| formula | method | remark | result |
|---|---|---|---|
| Sb-doped Ta at 650 K | ML-r2SCAN meta-GGA | - | free energy of segregation to grain boundaries -0.71 eV |
| amorphous ZrO2/AlPd interface, with 4.5 O/nm² at the interface | ML-r2SCAN meta-GGA | a learned potential made the glass | unrelaxed work of separation 3.81 J/m² |